Output of a DFT surrogate for real and hypothetical materials (not calculations)

Compound & Space group & System & Functional & Remark & Result \\
\hline
Ba4MgS4N8F2 & P21/c, No. 14 & absolute temperature 300 K & ML-DFT (r2SCAN) & - & median mean free path of heat carriers 19.6 nm \\
BeB2F8 & C2/m, No. 12 & - & ML-DFT (r2SCAN) & - & electron effective mass including polaronic renormalisation 1.97 m₀ \\
Cd0.25Mg0.75S0.9375Se0.0625/germanium heterojunction (substrate: AlP0.875Sb0.125(001)) & - & - & ML-HSE06 with spin–orbit coupling & - & estimated band gap of Cd0.25Mg0.75S0.9375Se0.0625 3.49 eV \\
Sn9Ga8La8Ge3 & P4/nmm, No. 129 & - & ML-DFT (r2SCAN) & - & average interband contribution to Im(ε) in the 800–2500 nm range 46.1 \\
Rh6Ga12Al9Y8 & C2/m, No. 12 & - & ML-DFT (r2SCAN) & - & Fermi-level density of states g(EF) in the presence of SOC 0.313 per eV per atom \\
CoLi2GeAs3 & Pmma & - & ML-r2SCAN+rVV10 & - & cohesive energy Ec 3.42 eV/atom \\
IrFe6P & P4/mmm, No. 123 & - & ML-DFT (r2SCAN) & - & second-order elastic constant C12 140 GPa \\
Al2Cu4Si3W & P4/mmm, No. 123 & - & ML-DFT (r2SCAN) & - & ε2^inter(2 eV) 27.2 \\
ErZn12 on BP(001) & - & - & ML-r2SCAN with HSE06 band edges & this method failed a lab check; 4f levels left out & Schottky barrier height for holes 0.99 eV \\
AuHgNi2Sc4 & R-3m, No. 166 & - & ML-DFT (r2SCAN) & - & absorptance averaged over the solar spectrum in the opaque limit 42.7 % \\
Gd2K4Si4O13 & P21/c, No. 14 & - & ML-DFT (r2SCAN) & - & electron effective mass including polaronic renormalisation 10.5 m₀ \\
AlSi12H12 & P-1, No. 2 & - & ML-r2SCAN+rVV10 & - & estimated lowest direct bandgap 1.38 eV \\